# Approximate values from a learned model for real and hypothetical materials

We ran ML-r2SCAN on rhombohedral Ga9 Mg2 Zr1 (#166) and found that its interband ε2 (3 eV) is 19.1. When rhombohedral Ho3 Li3 S8 Te1 (#166) is calculated with ML-r2SCAN, the hole mass (along c) is 1.73 m_e. We ran ML-HSE06 + spin-orbit coupling on In0.5Al0.125Ga0.375P/Al0.25Ga0.75As0.0625P0.9375 on GaAs(001) and found that its predicted first layer's gap is 2.09 eV. When amorphous Sn66Ge34 oxide is calculated with ML-r²SCAN with HSE06's shift (remark: a learned potential made the glass; this method failed a lab check), the refractive index at 633 nm is 1.973. When fluorite-structured ThO2 (111) covered by Au (001) is calculated with ML-r²SCAN+rVV10, the spacing is 2.39 Å. When cubic Ge2 Hf3 In2 (#225) is calculated with ML-r2SCAN, the reflectance (dip in reflectance) is 47.2 %. We ran ML-r²SCAN with HSE06's shift on amorphous Si-Ca-Y-O-N (cation ratio Si:Ca:Y = 67:26:7, N/(N+O) = 0.47) (remark: a learned potential made the glass; this method failed a lab check) and found that its refractive index at 633 nm is 1.838. We ran ML-r2SCAN on monoclinic C14H18O4 (#4) and found that its r2SCAN gap without the coupling is 3.83 eV. When triclinic Cr2 O8 Pd1 Rb2 (#2) is calculated with ML-r²SCAN shifted to the HSE06 gap, the predicted onset above band gap is 0.085 eV. We ran ML-r²SCAN shifted to the HSE06 gap on triclinic Al2 Ba3 Ca3 Ga2 O12 (#2) and found that its refractive index at 589 nm is 1.82. When monoclinic O3 Te1 V8 (#12) is calculated with ML-r2SCAN, the transverse sound speed is 3.33 km/s. We ran ML-r²SCAN+U on monoclinic As1 Fe1 La1 Mn2 O9 (#9) and found that its Curie Weiss temperature is -39 K.